Surrogate-model predictions

ML-HSE06 hybrid DFT gives fluorine at the oxygen position complexed with the copper interstitial in α-aluminum(III) oxide [R-3c, rhombohedral] a complex binding energy (positive = bound) for F_O^• + Cu_i^•• -> (F_O-Cu_i)^••• of -0.74 eV.